Estimated by a model fitted to DFT

compound & functional & remark & work of separation [J/m²] \\
\hline
Ag(001) on B-ended TiB2(0001) (aluminium diboride structure) & ML-r2SCAN+rVV10 & this method has passed no lab check, and failed one on pairs that react & 2.82 \\
tetragonal NbPd3(001)/cubic YIr2(100) interface & ML-r2SCAN+rVV10 & - & 5.08 \\
cubic MgPd(111)/cubic ZrRh3(100) interface & ML-r2SCAN+rVV10 & - & 3.34 \\
Zn(0001) on Mo2N(101) (anti-anatase structure) & ML-r2SCAN+rVV10 & this method has passed no lab check, and failed one on pairs that react & 2.23 \\
Sr(001) on CeO2(111) (fluorite structure) & ML-r2SCAN+rVV10 & this method failed a lab check: a work of adhesion's change between two substrates & 1.76 \\
CrB-type NiB(111)/orthorhombic RuB2(001) interface & ML-r2SCAN+rVV10 & - & 3.18 \\
K(110)/HfSiO4(100) stack & ML-r2SCAN+rVV10 & this method failed a lab check: a work of adhesion's change between two substrates & 0.69 \\
cubic Ir(110)/orthorhombic Ag2GeS3(100) interface & ML-r2SCAN+rVV10 & this method failed a lab check: work of separation & 2.16 \\
tetragonal TaO2(100)/rhombohedral HgIn(11-20) interface & ML-r2SCAN+rVV10 & - & 0.54 \\
cubic NiAl(110)/cubic BaF2(110) interface & ML-r2SCAN+rVV10 & this method failed a lab check: work of separation & 0.47 \\
orthorhombic Zr3AlN(001)/orthorhombic ZrSi(001) interface & ML-r2SCAN+rVV10 & - & 2.82 \\
C2/m Hf2Te(001) on I4/mcm CuAl2(101) & ML-r2SCAN+rVV10 & - & 1.26 \\